GaP(110) with a ZrRh3 overlayer
functional: ML-r2SCAN with HSE06 band edges
remark: this method failed a lab check
Φ_Bn: 1.18 eV

Ca5Au2 on Si(110)
functional: ML-r2SCAN with HSE06 band edges
remark: this method failed a lab check
Φ_Bn: 0.52 eV

GaN(0001) with a Co2P overlayer
functional: ML-r2SCAN with HSE06 band edges
remark: this method failed a lab check
Φ_Bn: 0.91 eV

Ge(111) with a MoIr3 overlayer
functional: ML-r2SCAN with HSE06 band edges
remark: this method failed a lab check
Φ_Bn: 0.64 eV